| Formula | Functional | Remark | Result |
|---|---|---|---|
| tetragonal InGaP2(112) [zincblende (110)] deposited on orthorhombic SrCO3(001) | ML-r2SCAN+rVV10 with HSE06 band edges | - | VBO (InGaP2 − SrCO3) 2.3 eV |
| cubic AlP(110) deposited on monoclinic BiVO4(010) | ML-r2SCAN+rVV10 with HSE06 band edges | - | VBO (AlP − BiVO4) 1.8 eV |
| Pm-3m PbTiO3(100) on P63/mmc WSe2(0001) | ML-r2SCAN+rVV10 with HSE06 band edges | - | VBO (PbTiO3 − WSe2) -0.9 eV |
| M'-GdTaO4(001) deposited on antifluorite Na2Te(111) | ML-r2SCAN+rVV10 with HSE06 band edges | 4f levels left out | VBO (GdTaO4 − Na2Te) -3.3 eV |
| rhombohedral Ga2O3(0001) deposited on antifluorite Li2O(111) | ML-r2SCAN+rVV10 with HSE06 band edges | - | VBO (Ga2O3 − Li2O) -1.0 eV |
| InSe(0001) (P-6m2) deposited on tetragonal ZnGeP2(110) | ML-r2SCAN+rVV10 with HSE06 band edges | - | VBO (InSe − ZnGeP2) -0.1 eV |
| rhombohedral Al6Ge5(10-11) deposited on monoclinic Te2O5(10-1) | ML-r2SCAN+rVV10 with HSE06 band edges | - | VBO (Al6Ge5 − Te2O5) 2.5 eV |
| F-43m CdTe(110) on C2/c GdNbO4(010) | ML-r2SCAN+rVV10 with HSE06 band edges | 4f levels left out | VBO (CdTe − GdNbO4) 2.9 eV |
| orthorhombic PbZrO3(100) deposited on perovskite GdScO3(100) | ML-r2SCAN+rVV10 with HSE06 band edges | 4f levels left out | VBO (PbZrO3 − GdScO3) 1.6 eV |
| cubic YNiBi(110) deposited on cubic Cu3NbS4(110) | ML-r2SCAN+rVV10 with HSE06 band edges | - | VBO (YNiBi − Cu3NbS4) 1.8 eV |
| F-43m ScNiBi(110) on F-43m GaSb(110) | ML-r2SCAN+rVV10 with HSE06 band edges | - | VBO (ScNiBi − GaSb) 0.5 eV |
| orthorhombic NaAlF4(010) deposited on cubic Xe(100) | ML-r2SCAN+rVV10 with HSE06 band edges | - | VBO (NaAlF4 − Xe) -1.8 eV |